GaLa<sub>2</sub>N<sub>3</sub> (Cmc2<sub>1</sub>, orthorhombic); ML-r2SCAN meta-GGA; largest phonon band gap 12 1/cm
CMnS<sub>4</sub> (C2/m, monoclinic); ML-r2SCAN+rVV10; largest phonon band gap 310 1/cm
LiCdPO4 (P-421m); ML-r2SCAN+rVV10; largest phonon band gap 273 1/cm
LiGaW2O8 (P2/c); ML-r2SCAN meta-GGA; largest phonon band gap 23 1/cm
La<sub>2</sub>O<sub>11</sub>Te<sub>4</sub> (C2/c, monoclinic); ML-r2SCAN meta-GGA; largest phonon band gap 78 1/cm
BeSiAs2 (P-3m1); ML-r2SCAN meta-GGA; largest phonon band gap 87 1/cm
Ca<sub>4</sub>PdSe<sub>3</sub> (R-3m, rhombohedral); ML-r2SCAN+rVV10; largest phonon band gap 3 1/cm
Ba<sub>6</sub>HfO<sub>31</sub>P<sub>6</sub>Ti<sub>4</sub> (Cc, monoclinic); ML-r2SCAN meta-GGA; largest phonon band gap 150 1/cm
Ba<sub>6</sub>GeSn<sub>2</sub> (P-62m, hexagonal); ML-r2SCAN meta-GGA; largest phonon band gap 3 1/cm
AcAlCo (C2/m, monoclinic); ML-r2SCAN meta-GGA; largest phonon band gap 33 1/cm
AsCa<sub>4</sub>OSb (I4mm, tetragonal); ML-r2SCAN meta-GGA; largest phonon band gap 12 1/cm
CsSr2Sc2F11 (I4/mmm); ML-r2SCAN+U; largest phonon band gap 23 1/cm